Output of a DFT surrogate for known or invented materials (not simulated directly)

According to ML-r²SCAN, SnNb3O6 (space group P63) has a Debye temperature of 399 K. According to ML-r2SCAN+U, Mg17Ni18RhO36 (space group P-1) has a Young's modulus of 286 GPa. According to ML-r²SCAN, rhombohedral RhIr5In11Zr (space group #160) has an interband ε2 (3 eV) of 12. At the ML-r²SCAN level, monoclinic Rh6Ni3Fe2Mg8 (space group #12) shows a states at the Fermi level of 0.36 per eV per atom. At the ML-r²SCAN level, monoclinic PaZr2HfC4 (space group #10) shows a lowest plasmon of 18 eV. At the ML-r²SCAN level, orthorhombic CoRhCa (space group #74) shows an elastic constant (C66) of 34 GPa. At the ML-DD-r2SCANH with spin-orbit coupling level, orthorhombic Ga5Ta6As3N12 (space group #40) shows an excess of the least direct gap over the band gap by DD-r2SCANH of 0.08 eV. At the ML-r2SCAN+U level, triclinic PoTi5P6O24 (space group #1) shows a bulk over shear modulus of 2.7.